Formula	Method	Unrelaxed interfacial cleavage energy [J/m^2]
monolayer MoSe2 on Nb(110)	ML-r2SCAN+rVV10	1.70
1L platinum ditelluride contacted by cobalt disilicide (111)	ML-r2SCAN+rVV10	0.88
1L h-BN contacted by Ti<sub>2</sub>CCl<sub>2</sub>	ML-r2SCAN+rVV10	0.26
1L tin monoxide contacted by tungsten(110)	ML-r2SCAN+rVV10	1.87
1L MoSi<sub>2</sub>N<sub>4</sub> contacted by zinc(10-10)	ML-r2SCAN+rVV10	0.34
monolayer ZrSe2 on TaSe2	ML-r2SCAN+rVV10	0.26
monolayer SnSe on Sn(101)	ML-r2SCAN+rVV10	0.54
1L hafnium diselenide contacted by titanium carbide (100)	ML-r2SCAN+rVV10	0.48